a-Ta2O5-Bi2O3-La2O3-TiO2 (molar ratio 50.9:20:10.9:18.2) / ML-r2SCAN+rVV10 (remark: a learned potential made the glass) / mass per unit volume: 7.58 g/cm³
V8AlSr2Ba4 (P63mc) / ML-r²SCAN / bulk modulus B: 24.8 GPa
HgPd12Ti3 (P4/mmm) / ML-r²SCAN / free-carrier plasma frequency: 2.94 eV
Cu2InSn (Amm2) / ML-r²SCAN / free-carrier plasma frequency: 7.88 eV
Ga2Pt (I41/acd) / ML-r²SCAN / free-carrier plasma frequency: 6.67 eV
Sr (10-10) (P63/mmc) on top of LiZnN (110) (F-43m) / ML-r2SCAN+rVV10 with HSE06 band edges (remark: this method failed a lab check) / electron injection barrier: 0.40 eV
amorphous Al34S33Sc33 oxide / ML-HSE06 (remark: a learned potential made the glass) / predicted Eg (with band tails): 5.50 eV
PdCa (2 2 1) surface (Pm-3m) / ML-r²SCAN / specific surface energy: 0.87 J/m^2
a-Ta0.7Si0.3Te2.35 deposited on 4H-SiC / ML-r2SCAN with hybrid band edges (remark: a learned potential made the glass; this method failed a lab check) / conduction band offset (CBO, barrier for electrons): 0.53 eV
AlAsWO7 (P21) / ML-r2SCAN+rVV10 / enthalpy of formation: -2.21 eV/atom
a-La2O3-SrO-SiO2 (molar ratio 22.7:42.9:34.4) / an ML model of a learned potential / density (d): 4.75 g/cm³
Co6In5B2 (P-62m) / ML-r²SCAN / bulk modulus B: 128 GPa
crystalline Hf3MoC4 gate on a-Al2O3, with 2 interfacial O atoms per nm² / ML-r²SCAN (remark: a learned potential made the glass) / unrelaxed work of separation: 3.29 J/m^2
CoWBO6 (C2), (20-3) surface, from the bulk band edges / ML-r2SCAN+rVV10 / ionization potential: 7.95 eV
YPtSn (F-43m) / ML-r2SCAN, quasi-harmonic to first order / r²SCAN orientation-averaged coefficient of linear thermal expansion at 300 K: 10.3 10⁻⁶/K
AlSr2BaO4F (I4/mcm), K at the Ba position (K_Ba) / ML-r2SCAN with HSE06 band edges (remark: further charges may be stable) / charge-state transition level (0/-1) referenced to the VBM: 1.07 eV
ScYRb2Te4 (C2/c), neutral Te-site vacancy (V_Te), tellurium chemical potential at its upper limit / ML-HSE06+D3 / defect formation energy: 4.09 eV
NbCuGe2 (P4/nmm), (201) surface / ML-RPBE / RPBE ΔE_ads(*H): -0.27 eV
manganese dichloride (MnCl2) (Pnma) / ML-r2SCAN+rVV10 (remark: without LO-TO splitting) / maximum zone-center phonon frequency (no LO-TO splitting): 277 cm^-1
Ga3Te2S (Cm) / ML-r²SCAN / hole effective mass: 0.48 m_e
iron diphosphide (FeP2) (Fdd2) / ML-r²SCAN / static dielectric constant ε0: 30.0
Ca3SnO (110) (Pm-3m) grown on InSe (0001) (P63/mmc) / ML-r2SCAN+rVV10 with HSE06 band edges / Ev(film) - Ev(substrate): 1.45 eV
InPtNiTa (Pmmm), neutral Pt-site vacancy (V_Pt), platinum chemical potential at its upper limit / ML-r²SCAN / defect formation energy: 2.31 eV
Fe2ZrSi2 (0 0 1) surface (I4/mmm) / ML-BEEF-vdW, on RPBE's structures / H adsorption energy (BEEF-vdW): -0.21 eV
a-Si0.5Y0.24B0.18Al0.08O1.17N0.39 / ML-r2SCAN+rVV10 (remark: a learned potential made the glass) / energy of formation from the elements: -2.63 eV/atom
PtIn3VTiMg3 (P212121) / ML-r²SCAN / free-carrier plasma frequency: 1.95 eV
AuIn2 (111)/1L GeS junction / ML-r2SCAN+rVV10 with HSE06 band edges (remark: this method failed a lab check) / electron injection barrier: 0.87 eV
a-Te61Sb27In12 / ML-r2SCAN+rVV10 (remark: a learned potential made the glass) / energy of formation from the elements: -0.09 eV/atom
Sc2CuO4 (0 1 0) surface (Pnma) / an ML model of the study of adsorption in HSE06 (starting from r2SCAN+rVV10's structures) / HSE06-calculated sulfur adsorption energy ΔE_S: 0.29 eV
BaF2 (111) (Fm-3m) deposited on HfS2 (0001) (P-3m1) / ML-r2SCAN+rVV10 (remark: this method failed a lab check) / ideal work of separation: 0.25 J/m^2
K2PdCl6 (100) (Fm-3m) grown on BaSiF6 (10-10) (R-3m) / ML-r2SCAN+rVV10 with HSE06 band edges / Ev(film) - Ev(substrate): 3.32 eV
Zr2InN (0001) (P63/mmc) deposited on CuGaS2 (110) (I-42d) / ML-r2SCAN+rVV10 (remark: this method failed a lab check) / ideal work of separation: 2.95 J/m^2